Predictions of a model fitted to DFT for known or invented materials

## Sc2Tc7N14 (scandium technetium nitride) (space group C2221, No. 20), neutral V_N center, N-rich
ML-PBEsol results
ΔEf: 0.23 eV

## Rb2ZrCl6 (rubidium zirconium chloride) (space group Fm-3m, No. 225), neutral V_Cl center, Cl-rich
ML-r2SCAN+rVV10 results
ΔEf: 4.14 eV

## BaGd2O4 (barium gadolinium oxide) (space group Pnma, No. 62), neutral V_Ba center, Ba-rich
ML-r²SCAN results
ΔEf: 7.88 eV

## MgCuO2 (magnesium copper oxide) (space group P1, No. 1), neutral V_O center, O-rich
ML-r²SCAN results
ΔEf: 3.15 eV

## double perovskite Sr2NiMoO6 (space group I4/m, No. 87), neutral V_Ni center, Ni-rich
ML-r2SCAN+U results
ΔEf: 4.61 eV

## Sc7Ti2TaN10 (scandium titanium tantalum nitride) (space group P2/m, No. 10), neutral V_N center, N-rich
ML-r²SCAN results
ΔEf: 3.81 eV

## Y4Sc3Te8 (yttrium scandium telluride) (space group I4/mmm, No. 139), neutral V_Sc center, Sc-rich
ML-r²SCAN results
ΔEf: 0.21 eV

## CaNi2WS6 (calcium nickel tungsten sulfide) (space group R3, No. 146), neutral V_S center, S-rich
ML-r²SCAN results
ΔEf: 1.78 eV

## Y12Fe6Sn intermetallic (space group Cc, No. 9), neutral V_Fe center, Fe-rich
ML-r²SCAN results
ΔEf: 0.52 eV

## ReMo2AlN2 (rhenium molybdenum aluminum nitride) (space group P63/mmc, No. 194), neutral V_N center, N-rich
ML-PBEsol results
ΔEf: 1.16 eV

## V2B3Ru3W (space group P-3m1, No. 164), neutral Vac_W center, W-rich
ML-r²SCAN results
ΔEf: 1.82 eV

## Y4HfPt5 intermetallic (space group P4/mmm, No. 123), neutral V_Y center, Y-rich
ML-r²SCAN results
ΔEf: 2.49 eV

## Tl2MoF5 (thallium molybdenum fluoride) (space group C2/c, No. 15), neutral V_Tl center, Tl-rich
ML-r2SCAN+U results
ΔEf: 2.19 eV

## Pt3Sn4 (space group R-3m), neutral Pt vacancy, Pt-rich
ML-r²SCAN results
ΔEf: 1.47 eV

## Sc3Au2 intermetallic (space group R-3, No. 148), neutral V_Sc center, Sc-rich
ML-r²SCAN results
ΔEf: 1.92 eV

## Fe2Rh2Cu intermetallic (space group Immm, No. 71), neutral V_Fe center, Fe-rich
ML-r²SCAN results
ΔEf: 1.57 eV